Estimated by a model fitted to DFT

1. NiSi(011) (Pnma) grown on TiAl(001) (P4/mmm): estimated r2SCAN+rVV10 work of separation 4.5 J/m²
2. VB(010) (Cmcm) grown on PrPt₂(100) (Fd3̄m): estimated r2SCAN+rVV10 work of separation 3.9 J/m²
3. Hf₅Si₃(101̄0) (P6₃/mcm) grown on Rb₂S(110) (Fm3̄m): estimated r2SCAN+rVV10 (remark: this method failed a lab check: work of separation) work of separation 1.2 J/m²
4. AgLaOS(001) (P4/nmm) grown on KH(110) (Fm3̄m): estimated r2SCAN+rVV10 work of separation 1.3 J/m²